Approximate values: calculated results with some random noise added.

This section concerns a MoTeS/phosphorene van der Waals heterostructure (remark: this method failed a lab check: barrier for holes), whose valence band offset of phosphorene with respect to MoTeS in approximate r2SCAN+rVV10 with HSE06 band edges is 0.64 eV.
Our approximate r2SCAN+rVV10 with HSE06 band edges estimate of the valence band offset of In2Se3-oct with respect to MoSeS for MoSeS on In2Se3-oct (remark: this method failed a lab check: barrier for holes) is about -0.38 eV.
For MoSe2 on GeH (remark: this method failed a lab check: barrier for holes), the valence band offset of GeH with respect to MoSe2 expected from approximate r2SCAN+rVV10 with HSE06 band edges is 0.3 eV.
For BiTeCl on WTe2 (remark: unreliable, as it has next to no gap; this method failed a lab check: barrier for holes), the valence band offset of WTe2 with respect to BiTeCl at the approximate r2SCAN+rVV10 with HSE06 band edges level of theory is about 1.67 eV.
Checked the approximate r2SCAN+rVV10 with HSE06 band edges valence band offset of SnS with respect to GaGeTe for GaGeTe on SnS (remark: this method failed a lab check: barrier for holes) and got about 0.54 eV.
What does approximate r2SCAN+rVV10 with HSE06 band edges give for the valence band offset of SnS with respect to SbI3 of an antimony triiodide/tin monosulfide van der Waals heterostructure (remark: this method failed a lab check: barrier for holes)? about 1.4 eV.
Method: approximate r2SCAN+rVV10 with HSE06 band edges; property: valence band offset of HfNI with respect to InSe; structure: an indium monoselenide/hafnium nitride iodide van der Waals heterostructure (remark: this method failed a lab check: barrier for holes); value: 1.20 eV.
